monoclinic Pr₈C₈Cl₅ in #14 | ML-r2SCAN meta-GGA | incompressibility: 58 GPa
monoclinic PbCaO₂(331̄) surface in #15 | ML-r2SCAN meta-GGA | ionization energy: 4.16 eV
hexagonal TiUPa in #191 | ML-r2SCAN meta-GGA | electrical resistivity at 300 K: 45.8 μΩ-cm
cubic TaAgO₃ in #227 | ML-r2SCAN meta-GGA (remark: without LO-TO splitting) | highest Γ-point phonon frequency: 917 1/cm
orthorhombic Nb₅O₁₂F in #51 | ML-PBEsol+U (remark: without LO-TO splitting) | highest Γ-point phonon frequency: 913 1/cm
Pt(111) on CaTiO3(001) (orthorhombic perovskite structure) | ML-r2SCAN+rVV10 with HSE06 band edges | φBn: 0.84 eV
amorphous La45Zr32W23 oxide | ML-r2SCAN+rVV10 (remark: a learned potential made the glass) | Young's modulus: 81 GPa
film of cubic PbS(100) on monoclinic La₂Si₂O₇(011) | ML-r2SCAN+rVV10 with HSE06 band edges | valence-band offset (PbS minus La₂Si₂O₇): 2.54 eV
triclinic VLaNaKCl₁₀ in #2 | ML-HSE06 hybrid DFT | ε(0): 11.4
Nb3Re5Rh3W5 in R3 | ML-r2SCAN meta-GGA | incompressibility: 307 GPa
rhombohedral TlScCs₂Br₆ in #148 | ML-r2SCAN+rVV10 | valence-band hole effective mass: 1.01 m0
Zn₀.₅Cd₀.₂₅Mg₀.₂₅S₀.₆₈₇₅Se₀.₃₁₂₅/Zn₀.₆₂₅Cd₀.₃₇₅S₀.₈₁₂₅Se₀.₁₈₇₅ heterojunction grown on ZnSe(110) | ML-HSE06 + spin-orbit coupling (remark: this method failed a lab check) | valence-band offset (Zn₀.₅Cd₀.₂₅Mg₀.₂₅S₀.₆₈₇₅Se₀.₃₁₂₅ minus Zn₀.₆₂₅Cd₀.₃₇₅S₀.₈₁₂₅Se₀.₁₈₇₅): -0.11 eV
tetragonal Rh₉Co₂Cr(101) surface in #123 | ML-RPBE | RPBE-calculated hydrogen adsorption energy ΔE_H*: -0.45 eV
cubic Cd₁₂HgRb₄Sb₆Te₄ in #217, temperature: 300 | ML-r2SCAN meta-GGA | κL (avg., isotopically pure, 300 K, r2SCAN-BTE): 0.54 W m-1 K-1
tetragonal In₂Ni₃V in #123, indium–vanadium anti-site defect pair, charge: 0 | ML-r2SCAN meta-GGA | swap energy ΔE_swap for two nearby atoms: 0.69 eV
MgY on top of GaAs(110) | ML-r2SCAN meta-GGA | interfacial energy: -2.01 J/m²
glassy silicon yttrium titanium oxynitride (Si₀.₇₇Y₀.₁₅Ti₀.₀₈O₁.₆₇₆N₀.₁₆₆) | ML-r2SCAN meta-GGA (remark: a learned potential made the glass) | estimated band gap including tail states: 2.86 eV
orthorhombic FeAs₄ in #20, O_As center | ML-HSE06 hybrid DFT (remark: further charges may be stable) | ε(−/0) − Ev: 1.04 eV
Li7ReBi2O9 in Aea2 | ML-r2SCAN meta-GGA | G: 39.8 GPa
glassy silicon titanium yttrium oxynitride (Si₀.₆Ti₀.₂₈Y₀.₁₂O₁.₂₀₃N₀.₄₉₁) | ML-r2SCAN meta-GGA (remark: a learned potential made the glass) | formation energy per atom: -2.46 eV atom⁻¹
monoclinic PaLi₃Se₄ in #13, V_Se⁰ center, Se-rich regime | ML-r2SCAN meta-GGA | energy of formation: 3.17 eV
tetragonal NbGaSr₂O₆ in #87, Co_Sr center, Δμ at the growth limit of lowest defect ΔHf | ML-r2SCAN with HSE06 band edges (remark: further charges may be stable) | formation energy (EF = Eg/2): 2.01 eV
Fm-3m HfN(100) on P41212 SiO2(100) | ML-r2SCAN+rVV10 with HSE06 band edges (remark: this method failed a lab check) | φBn: 2.63 eV
tetragonal Rh₃TiLa₂Ge₄(112) surface in #115 | ML-r2SCAN meta-GGA | E_ads of CH₃ (r2SCAN): 0.29 eV
orthorhombic ScZnYSe₄ in #74 | ML-r2SCAN+rVV10 | G: 28.6 GPa
orthorhombic Sn₃Au₃K in #59 | ML-r2SCAN meta-GGA | G: 17.9 GPa
rhombohedral Pt₂Pd₇Ba₃ in #166 | ML-r2SCAN meta-GGA | G: 33.9 GPa
Pm-3m SrZrO3(100) on P-4m2 AlGaAs2(100) [zincblende (110)] | ML-r2SCAN+rVV10 with HSE06 band edges | valence-band offset (SrZrO₃ minus AlGaAs₂): -2.66 eV
monoclinic Mn₃Mg₂O₈(311̄) surface in #12 | ML-r2SCAN+U | ionization energy: 6.75 eV
glassy silicon magnesium hafnium barium oxynitride (Si₀.₄₃Mg₀.₂₃Hf₀.₂₁Ba₀.₁₃O₁.₂₁₃N₀.₂₈₅) | ML-r2SCAN with HSE06's shift (remark: a learned potential made the glass; this method failed a lab check) | estimated Tauc-plot optical bandgap: 4.75 eV
triclinic Fe₄Zn₈Sr₃BaH₃₂(101) surface in #1 | ML-r2SCAN meta-GGA | surface formation energy: 0.45 J/m²
VN(100)/monolayer HfSe₂ contact | ML-r2SCAN+rVV10 | unrelaxed work of adhesion: 0.64 J/m²